Surrogate-model predictions

We ran surrogate HSE on a pair made of a B dopant on a Hf site and H in an interstitial position in monoclinic hafnia [P2_1/c, #14] (remark: shallow levels aren't counted) and found that its trap level Et − Ev (0/-2) is 4.17 eV.
When a pair made of Li in an interstitial position and Mn in an interstitial position in Si (silicon) is calculated with estimated HSE (remark: shallow levels aren't counted), the trap level Et − Ev (+1/0) is 0.95 eV.
We ran surrogate HSE on S on O's site next to a vacancy of Ge in alpha-quartz GeO2 [P3121] (remark: shallow levels aren't counted) and found that its trap level Et − Ev (+1/0) is 2.85 eV.
We ran estimated HSE on Al on Ca's site next to a vacancy of F in CaF2 [Fm-3m] (remark: shallow levels aren't counted) and found that its trap level Et − Ev (+1/0) is 7.69 eV.
When a pair made of a Cl dopant on an O site and a La dopant on a Si site in HfSiO4 (hafnium orthosilicate) [I4_1/amd, #141] is calculated with ML-predicted HSE (remark: shallow levels aren't counted), the trap level Et − Ev (+1/0) is 1.24 eV.
When a pair made of a Te dopant on an O site and Cl in an interstitial position in cuprite copper(I) oxide is calculated with ML-predicted HSE (remark: shallow levels aren't counted), the trap level Et − Ev (0/-1) is 1.05 eV.
We ran ML-HSE on Ag on B's site next to Mg on B's site in BN [F-43m] (remark: shallow levels aren't counted) and found that its trap level Et − Ev (-2/-3) is 3.65 eV.
We ran ML-HSE on a pair made of a La dopant on an Al site and the O self-interstitial in θ-aluminum oxide [C2/m, #12] (remark: shallow levels aren't counted) and found that its trap level Et − Ev (0/-2) is 3.4 eV.
We ran surrogate HSE on a Ge-vacancy complex in diamond (carbon) (remark: shallow levels aren't counted) and found that its trap level Et − Ev (-1/-2) is 3.04 eV.
When a pair made of a W dopant on a Zr site and C in an interstitial position in monoclinic zirconium dioxide is calculated with ML-HSE (remark: shallow levels aren't counted), the trap level Et − Ev (+2/+1) is 2.82 eV.
When Li on Al's site next to N on Al's site in wurtzite AlN [P63mc] is calculated with surrogate HSE (remark: shallow levels aren't counted), the trap level Et − Ev (0/-1) is 2.29 eV.
When Mo on Si's site next to P on O's site in Si2N2O [Cmc21] is calculated with estimated HSE (remark: shallow levels aren't counted), the trap level Et − Ev (+2/+1) is 0.58 eV.